Machine-learning estimates for materials that may not exist (not calculations):

amorphous Si87Ti13 oxide; ML-DFT (r2SCAN) (remark: a learned potential made the glass); formation energy -2.9 eV per atom
melt-quenched amorphous SiO2–BaO–SrO (58 mol% SiO2, 26 mol% BaO, 16 mol% SrO); ML-DFT (r2SCAN) (remark: a learned potential made the glass); formation energy -3.1 eV per atom
melt-quenched amorphous Ta0.43Si0.35Sr0.22ON0.67; ML-DFT (r2SCAN) (remark: a learned potential made the glass); formation energy -2.2 eV per atom
amorphous Sb72Al28 oxide; ML-DFT (r2SCAN) (remark: a learned potential made the glass); formation energy -2.1 eV per atom
melt-quenched amorphous Al2O3–MgO–SiO2 (46 mol% Al2O3, 30.7 mol% MgO, 23.4 mol% SiO2); ML-DFT (r2SCAN) (remark: a learned potential made the glass); formation energy -3.0 eV per atom
amorphous Y39Al32Si21Ta8 oxide; ML-DFT (r2SCAN) (remark: a learned potential made the glass); formation energy -3.4 eV per atom
melt-quenched amorphous MgO–Al2O3–Ta2O5 (79.5 mol% MgO, 16.9 mol% Al2O3, 3.6 mol% Ta2O5); ML-DFT (r2SCAN) (remark: a learned potential made the glass); formation energy -2.9 eV per atom
melt-quenched amorphous SiO2–Y2O3–Ta2O5 (69.3 mol% SiO2, 22.2 mol% Y2O3, 8.5 mol% Ta2O5); ML-DFT (r2SCAN) (remark: a learned potential made the glass); formation energy -3.2 eV per atom
amorphous Sb26Ge7Se67; ML-r2SCAN+D3 (remark: a learned potential made the glass); formation energy -0.1 eV per atom
amorphous Si52Y34Ta14 oxide; ML-DFT (r2SCAN) (remark: a learned potential made the glass); formation energy -3.2 eV per atom
amorphous Sb10Si4Se86; ML-r2SCAN+D3 (remark: a learned potential made the glass); formation energy 0.0 eV per atom
amorphous Ge30As21S49; ML-r2SCAN+D3 (remark: a learned potential made the glass); formation energy -0.1 eV per atom
melt-quenched amorphous La2O3–SiO2–MgO (34.2 mol% La2O3, 56.4 mol% SiO2, 9.4 mol% MgO); ML-DFT (r2SCAN) (remark: a learned potential made the glass); formation energy -3.4 eV per atom
melt-quenched amorphous Si0.85Mg0.15O1.64N0.14; ML-DFT (r2SCAN) (remark: a learned potential made the glass); formation energy -2.7 eV per atom
melt-quenched amorphous La0.64Si0.36O0.97N0.48; ML-DFT (r2SCAN) (remark: a learned potential made the glass); formation energy -2.7 eV per atom
melt-quenched amorphous Te45Si30Ga15Ge10; ML-r2SCAN+D3 (remark: a learned potential made the glass); formation energy 0.0 eV per atom
melt-quenched amorphous SiO2–Ta2O5–Al2O3 (64.9 mol% SiO2, 24.3 mol% Ta2O5, 10.8 mol% Al2O3); ML-DFT (r2SCAN) (remark: a learned potential made the glass); formation energy -2.9 eV per atom
melt-quenched amorphous MgO–Ta2O5–La2O3–SiO2 (49.3 mol% MgO, 20.5 mol% Ta2O5, 16.4 mol% La2O3, 13.7 mol% SiO2); ML-DFT (r2SCAN) (remark: a learned potential made the glass); formation energy -3.2 eV per atom
melt-quenched amorphous Si0.52Al0.39Sc0.09O1.24N0.35; ML-DFT (r2SCAN) (remark: a learned potential made the glass); formation energy -2.6 eV per atom
melt-quenched amorphous Al2O3–Ta2O5–SiO2 (47.1 mol% Al2O3, 21 mol% Ta2O5, 31.9 mol% SiO2); ML-DFT (r2SCAN) (remark: a learned potential made the glass); formation energy -3.0 eV per atom
melt-quenched amorphous S56As22Ga22; ML-r2SCAN+D3 (remark: a learned potential made the glass); formation energy -0.4 eV per atom
melt-quenched amorphous Ga2O3-La2O3-Ta2O5 (molar ratio 80:15:5); ML-DFT (r2SCAN) (remark: a learned potential made the glass); formation energy -2.5 eV per atom
melt-quenched amorphous SiO2-SrO (molar ratio 96:4); ML-DFT (r2SCAN) (remark: a learned potential made the glass); formation energy -2.9 eV per atom
melt-quenched amorphous Si0.46Al0.32Y0.22O1.17N0.37; ML-DFT (r2SCAN) (remark: a learned potential made the glass); formation energy -2.7 eV per atom
melt-quenched amorphous SiO2-TiO2 (molar ratio 59:41); ML-DFT (r2SCAN) (remark: a learned potential made the glass); formation energy -2.9 eV per atom
melt-quenched amorphous SiO2–La2O3 (77.3 mol% SiO2, 22.7 mol% La2O3); ML-DFT (r2SCAN) (remark: a learned potential made the glass); formation energy -3.2 eV per atom
amorphous Si21Se79; ML-r2SCAN+D3 (remark: a learned potential made the glass); formation energy -0.2 eV per atom
melt-quenched amorphous Se81Te19; ML-r2SCAN+D3 (remark: a learned potential made the glass); formation energy 0.1 eV per atom
amorphous Ge26As29Si18Se20S7; ML-r2SCAN+D3 (remark: a learned potential made the glass); formation energy -0.1 eV per atom
melt-quenched amorphous Ga0.46Y0.42Ti0.12O0.83N0.49; ML-DFT (r2SCAN) (remark: a learned potential made the glass); formation energy -2.3 eV per atom
melt-quenched amorphous Se69Ge21Mn10; ML-r2SCAN+D3 (remark: a learned potential made the glass); formation energy -0.2 eV per atom
amorphous Ga16Te76S8; ML-r2SCAN+D3 (remark: a learned potential made the glass); formation energy -0.1 eV per atom